Properties predicted by machine learning

ML-r²SCAN run on Ta3W (Cmmm), (111) surface finished: vacuum work function = 4.7 eV
ML-r²SCAN run on Ta4Si2C3 (P-3m1, No. 164) finished: shear modulus = 127 GPa